These calculated values have been blurred a little, so none is exact.

Here the upper-bound migration barrier for 3D percolation for diffusion of the Se_S-V_S complex in bulk 2H-WS₂ (q = 0) (remark: At the highest saddle the closed shell isn't the lowest electronic state; If the spin changes on the way, to 2 unpaired electrons, the barrier in r2SCAN could be as low as 3.18 eV; If the spin changes on the way, to 2 unpaired electrons, the barrier in HSE06 could be as low as 3.23 eV) is given by approximate r2SCAN meta-GGA as 5.6 eV.
The entry for diffusion of the Se_S-V_S complex in bulk 2H-MoS₂ (q = 0) (remark: At the highest saddle the closed shell isn't the lowest electronic state; If the spin changes on the way, to 2 unpaired electrons, the barrier in r2SCAN could be as low as 2.49 eV; If the spin changes on the way, to 2 unpaired electrons, the barrier in HSE06 could be as low as 2.41 eV) records the approximate r2SCAN meta-GGA upper-bound migration barrier for 3D percolation as 5.30 eV.
Estimated upper-bound migration barrier for 3D percolation for migration of the Ge interstitial in rutile SnO₂ (q = +4) (approximate r2SCAN meta-GGA): 1.8 eV.
In the approximate r2SCAN meta-GGA description of migration of the Co interstitial in zircon-type ZrSiO₄ (q = +3) (remark: At the highest saddle the closed shell isn't the lowest electronic state; If the spin changes on the way, to 4 unpaired electrons, the barrier in r2SCAN could be as low as 1.07 eV; If the spin changes on the way, to 4 unpaired electrons, the barrier in HSE06 could be as low as 0.86 eV; If the spin changes on the way, to 2 unpaired electrons, the barrier in r2SCAN in the smaller cell could be as low as 1.23 eV), the upper-bound migration barrier for 3D percolation is 3.65 eV.
With approximate r2SCAN meta-GGA, the upper-bound migration barrier for 3D percolation for migration of the S interstitial in wurtzite BeO (q = +2) is about 1.9 eV.
Evaluating the upper-bound migration barrier for 3D percolation for migration of the S interstitial in β-Ga₂O₃ (q = 0) with approximate r2SCAN meta-GGA gives 2.53 eV.
